Approximate values from a learned model for materials that may not exist (not simulated directly):

Task: estimate the ML-r2SCAN+rVV10 result for La3IrTe8 [R-3m].
Answer: net magnetic moment 0.000 μB per atom

Task: estimate the ML-r2SCAN result for Ba4PuN5 [R-3m].
Answer: Young's modulus 84 GPa

Task: estimate the ML-r2SCAN+rVV10 result for CaLaAgSe3 [Cmcm].
Answer: vibrational free energy (200 K) -11.2 meV/atom

Q: What does ML-r2SCAN+U give for Zn2Fe3CrO8 [R-3m]?
A: The hydrostatic bulk modulus is 188 GPa.